Surrogate-model predictions

When WC(10-10) (P-6m2) on Ti(10-10) (P63/mmc) is calculated with surrogate r2SCAN+rVV10, the work of separation is 5.97 J/m². When Bi2Ir2O7(100) (Fd-3m) on Ni2Si(100) (Pnma) is calculated with surrogate r2SCAN+rVV10, the work of separation is 2.26 J/m². We ran surrogate r2SCAN+rVV10 on Os(0001) (P63/mmc) on TlAgTe(100) (Pnma) (remark: this method failed a lab check: work of separation) and found that its work of separation is 1.59 J/m². We ran surrogate r2SCAN+rVV10 on Pb(111) on NiSi2(111) (fluorite structure) (remark: this method has passed no lab check, and failed one on pairs that react) and found that its work of separation is 1.25 J/m². We ran surrogate r2SCAN+rVV10 on Pm-3m HfRu(111) on Cmcm ScGe2(010) and found that its work of separation is 4.23 J/m². When LaZn(111) (Pm-3m) on HoHg(110) (Pm-3m) is calculated with surrogate r2SCAN+rVV10, the work of separation is 1.99 J/m². When AuSn(0001) (P63/mmc) on Th(111) (Fm-3m) is calculated with surrogate r2SCAN+rVV10, the work of separation is 2.94 J/m². When YPt2(100) (Fd-3m) on W(110) (Im-3m) is calculated with surrogate r2SCAN+rVV10, the work of separation is 4.18 J/m². We ran surrogate r2SCAN+rVV10 on BeO(10-10) (P63mc) on CaSe(100) (Fm-3m) and found that its work of separation is 1.07 J/m². We ran surrogate r2SCAN+rVV10 on TaN(10-10) (P-6m2) on CoAl2O4(100) (Fd-3m) (remark: this method failed a lab check: work of separation) and found that its work of separation is 1.77 J/m². When Bi(01-12) (R-3m) on InGaO3(10-12) (P63/mmc) is calculated with surrogate r2SCAN+rVV10 (remark: this method failed a lab check: work of separation), the work of separation is 0.89 J/m². When Fm-3m CoSi2(111) on Fd-3m ZrW2(111) is calculated with surrogate r2SCAN+rVV10, the work of separation is 4.68 J/m². When Nb2Se(001) (C2/m) on Ta4N5(001) (I4/m) is calculated with surrogate r2SCAN+rVV10, the work of separation is 1.46 J/m². We ran surrogate r2SCAN+rVV10 on Nb5Si3(100) (I4/mcm) on Ru4Si3(001) (Pnma) and found that its work of separation is 4.18 J/m². We ran surrogate r2SCAN+rVV10 on RuO2(100) (P42/mnm) on NdRhO3(100) (Pnma) (remark: this method failed a lab check: work of separation) and found that its work of separation is 2.58 J/m². We ran surrogate r2SCAN+rVV10 on NdPdBi(110) (F-43m) on WSe2(0001) (P63/mmc) and found that its work of separation is 0.53 J/m². We ran surrogate r2SCAN+rVV10 on Zr(0001) on TiC(110) (rock salt structure) (remark: this method has passed no lab check, and failed one on pairs that react) and found that its work of separation is 4.97 J/m². When InGaAs2(001) (P-4m2) [zincblende (100)] on Cu3TaSe4(110) (P-43m) is calculated with surrogate r2SCAN+rVV10, the work of separation is 0.61 J/m². We ran surrogate r2SCAN+rVV10 on NaBr(110) (Fm-3m) on SiC(110) (F-43m) and found that its work of separation is 0.81 J/m². We ran surrogate r2SCAN+rVV10 on In(101) on GeO2(110) (rutile structure) (remark: this method failed a lab check: a work of adhesion's change between two substrates) and found that its work of separation is 0.9 J/m². We ran surrogate r2SCAN+rVV10 on P-3m1 Ti2O(10-10) on P-3m1 SnS2(0001) (remark: this method failed a lab check: work of separation) and found that its work of separation is 4.44 J/m². When Ta2N(10-10) (P-31m) on MoO2(010) (P21/c) is calculated with surrogate r2SCAN+rVV10, the work of separation is 3.01 J/m². When Nd2O2Se(0001) (P-3m1) on KMgF3(100) (Pm-3m) is calculated with surrogate r2SCAN+rVV10, the work of separation is 0.77 J/m². When P63/mmc Ti(10-11) on Fm-3m HfB12(110) is calculated with surrogate r2SCAN+rVV10, the work of separation is 6.12 J/m².